ML-r²SCAN gives SnRu₆Sc₅ in Cmmm, #65 a compression modulus of 163 GPa.
ML-r²SCAN predicts that Co₂Mo₂O₅HF₇ in P1̄, #2 has a compression modulus of 44.4 GPa.
ML-r²SCAN+rVV10 gives ZnMgBaP₂ in P3m1, #156 a compression modulus of 60 GPa.
ML-r²SCAN predicts that NiMnPo3 in R-3 has a compression modulus of 41.4 GPa.